Estimated by a model fitted to DFT

[ML-HSE06] HfO2 (Pca21), I on O's site next to a vacancy of O (remark: shallow levels aren't counted): transition level above valence band (+3/+2) = 3.84 eV
[surrogate HSE06] alpha-quartz SiO2, V_Si-K_i associate (remark: shallow levels aren't counted): transition level above valence band (0/-1) = 3.03 eV
[ML-HSE06] wurtzite GaN (P6_3mc), Ca_Ga-Se_N associate (remark: shallow levels aren't counted): transition level above valence band (+1/0) = 0.31 eV
[estimated HSE06] 2H-WSe2 (P6_3/mmc), In_W-Sc_W associate (remark: shallow levels aren't counted): transition level above valence band (-3/-4) = 1.42 eV
[ML-predicted HSE06] zinc-blende SiC, B_Si-Be_C associate (remark: shallow levels aren't counted): transition level above valence band (0/-1) = 1.05 eV
[estimated HSE06] diamond cubic Si (Fd-3m), Ag on Si's site next to C on Si's site (remark: shallow levels aren't counted): transition level above valence band (+1/0) = 0.11 eV
[ML-estimated HSE06] ordered Hf0.5Zr0.5O2 (Pc), Ge_Hf-Y_Zr associate, ordered arrangement of the alloy atoms (remark: shallow levels aren't counted): transition level above valence band (+1/0) = 0.63 eV
[ML-predicted HSE06] C (Fd-3m), Cu_C-O_C associate (remark: shallow levels aren't counted): transition level above valence band (-1/-2) = 4 eV
[estimated HSE06] α-Al2O3, Ga_Al-N_i associate (remark: shallow levels aren't counted): transition level above valence band (+2/+1) = 1.55 eV
[surrogate HSE06] rutile TiO2 (P4_2/mnm), Ga_Ti-W_Ti associate (remark: shallow levels aren't counted): transition level above valence band (-1/-2) = 3.38 eV
[surrogate HSE06] hexagonal La2O3 (P-3m1), C_O-W_La associate (remark: shallow levels aren't counted): transition level above valence band (0/-1) = 3.54 eV
[ML-predicted HSE06] baddeleyite (ZrO2), Ta_Zr-Te_O associate (remark: shallow levels aren't counted): transition level above valence band (-1/-2) = 5.1 eV
[ML-HSE06] Ge-I, H_i-K_i associate (remark: shallow levels aren't counted): transition level above valence band (+2/0) = 0.04 eV